Machine-learning estimates, not calculations

## P6_3/mmc chromium aluminum carbide (0001)/I4_1/amd Mg2NF(101)
ML-predicted r2SCAN+rVV10 results
remark: this method failed a lab check: work of separation
work of separation: 1.25 J/m²

## I4/mcm Zr2Ni(101)/P6_3/mmc Zr2N2S(0001)
ML-predicted r2SCAN+rVV10 results
remark: this method failed a lab check: work of separation
work of separation: 2.92 J/m²